Ba2Ga2Se5 (No. 61): ML-estimated band gap energy = 1.88 eV